Values estimated by a neural network for real and hypothetical materials:

Calculations on BaSr3Si2 (space group Pmn21) with ML-DFT-HSE06 yield a predicted lowest direct bandgap of 0.6 eV.
With ML-DFT-HSE06, we obtain for AlHg₃InO₆ (space group R3) a below-bandgap Fresnel reflectance of 0.13.
With ML-r²SCAN+rVV10, we obtain for GdO₆Sc₃V₃ (space group P6₃mc) a cohesive energy per atom of 6.6 eV per atom.
With ML-r²SCAN+U, we obtain for Y3GaO6 (space group R-3) a predicted lowest direct bandgap of 5.1 eV.
With ML-DFT-r2SCAN, we obtain for CrNb₅Rh₄ (space group P4/mmm) (remark: probably metallic, and in good metals electrons carry most of the heat) a minimum phonon thermal conductivity of 0.9 W/m-K.
Calculations on Co₃IrV (space group P2₁/m) with ML-DFT-r2SCAN yield a product of bulk resistivity and mean free path (ρ0λ) along the optimal axis of 11 ×10⁻¹⁶ Ω m².
Calculations on CoN₃Sc (space group P2₁) with ML-DFT-r2SCAN yield a stiffness coefficient c33 of 227 GPa.
With ML-DFT-r2SCAN, we obtain for Hf4Ir12As (space group R-3m) a reflectance dip wavelength of 608 nm.
With ML-r²SCAN+rVV10, we obtain for C₁₂H₁₂O₆P₂Pb (space group C2/c) a minimum phonon thermal conductivity of 0.8 W/m-K.
With ML-DFT-r2SCAN, we obtain for the (111̄) cesium orthophosphate surface (space group C2/c) a predicted E_gap at the surface of 3.5 eV.
Calculations on C₃Ga₃Ti₄Y₂ (space group C2/c) with ML-DFT-r2SCAN yield an AU of 0.07.
With ML-DFT-r2SCAN, we obtain for radium carbonate (space group I4/m) a mean sound velocity vm of 2.1 km/s.
With ML-DFT-r2SCAN, we obtain for Ni₂ZnZr (space group P6₃/mmc) a reflectivity at the dip of 46 %.
With ML-DFT-r2SCAN, we obtain for In₇La₃Mg₅Y₂ (space group Cmcm) a ħω_p (max) of 2.6 eV.
Calculations on Bi₂S₂Se₃ (space group C2/m) with ML-r²SCAN shifted to the HSE06 gap yield a static electronic birefringence of 0.7.
Calculations on AgTi₂Tl (space group P4/mmm) with ML-DFT-r2SCAN yield a cohesive energy per atom of 3.6 eV per atom.
Calculations on V3AuN (space group Cmcm) with ML-DFT-r2SCAN yield a CIE L* of 80.
Calculations on La4MnSiNi4Ge2 (space group I-4m2) with ML-DFT-r2SCAN yield a density of 7.0 g/cm^3.
With ML-r²SCAN shifted to the HSE06 gap, we obtain for FeNaO₈Ti₃ (space group Cm) a lowest photon energy with direct absorption coefficient α_dir ≥ 1 μm⁻¹ of 3.9 eV.
Calculations on Ag₃Au₈S₁₃ (space group C2/m) with ML-r²SCAN+rVV10 yield a total density of states (TDOS) at EF of 0.26 per eV per atom.
With ML-r²SCAN+rVV10, we obtain for C₈H₁₂MgN₂O₈ (space group P2₁/c) an E of 43 GPa.
Calculations on CaNi₄Zn₈ (space group I4/mmm) with ML-DFT-r2SCAN yield an imaginary part of the interband dielectric function at 0.75 eV of 38.
With ML-r²SCAN+rVV10, we obtain for AuBr₁₀La₆ (space group P1̄) a density of states at the Fermi level with spin-orbit coupling of 0.36 per eV per atom.
With ML-r²SCAN+U, we obtain for Ba₄CoO₁₂Re₂ (space group R3̄m) (300 K) a 50% thermal conductivity accumulation frequency of 57 cm-1.